According to ML-r2SCAN, Hf2Ni2Bi (P4/mbm) has a ΔEf of -0.37 eV/atom.

According to ML-r²SCAN+rVV10, Rb9LuB2O9 (P21/c) has a mh of 17.3 m_0.

At the ML-HSE06 level, Au6H6F4I4O8 (P21/c) shows an estimated VBM–CBM gap of 2.02 eV.

According to ML-r2SCAN, NaYCoF6 (Pca21) has an average electron effective mass of 44 m_0.